| compound | symmetry | system | theory | result |
|---|---|---|---|---|
| Sr₃Cu₂Ni₂Ge₆IrRh | #119 | - | ML-DFT (r2SCAN) | ħω_p 4.24 eV |
| Ti4NiSn2PbO12 | P4/mmm | (104) surface | ML-DFT (r2SCAN) | surface formation energy 0.71 J m-2 |